| compound | space group | system | method | remark | result |
|---|---|---|---|---|---|
| YAg₂Ga | Fm-3m | neutral missing yttrium atom (V(Y)), at the Y-rich extreme | ML-r²SCAN | - | energy of formation 1.50 eV |
| Ca8Zn3Cd2Hg12Se10O15 | P-1 | - | ML-r²SCAN | - | modulus of rigidity 18.6 GPa |
| amorphous Si68W32 oxynitride with 81% N | - | - | ML-r²SCAN | a learned potential made the glass | dielectric constant κ (static) 11.4 |
| TiIr₃(110) [Pm-3m]/Y₂SiO₅(11-1) [C2/c] interface, lattice match 2 | - | - | ML-r²SCAN+rVV10 | this method failed a lab check | interface separation energy 1.81 J/m² |
| CrO(PO₄) | P4/n | (001)-oriented surface | ML-r²SCAN | - | E_ads of H₂O (r2SCAN) -0.81 eV |
| YRhAgSi2 | Imm2 | - | ML-r²SCAN | - | Drude plasma frequency 4.45 eV |
| BiSb₇Te₁₂ | C2/m | zinc-on-bismuth substitution (Zn(Bi)) | an ML model of the study of a defect (r²SCAN+rVV10, against HSE06's band edges) | further charges may be stable | formation energy of the defect with the Fermi level at mid-gap, under growth conditions that favour it 0.11 eV |
| Pb₇Nb₁₈O₃₆ | Pm | - | ML-PBEsol | - | K0 105 GPa |
| body-centered tetragonal indium | - | dilute P dopant | ML-r²SCAN | - | solution energy relative to the elemental solute 0.86 eV |
| LiRa₂ICl₄(001) surface | P-1 | - | ML-r²SCAN+rVV10 | - | surface energy per unit area 0.28 J/m² |
| Li₃OBr (lithium oxybromide) | P6₃/mmc | - | ML-r²SCAN | - | ΔHf -1.81 eV atom⁻¹ |
| Mn₂₁BPdRh₃ | Fmmm | - | ML-r²SCAN | - | K0 100 GPa |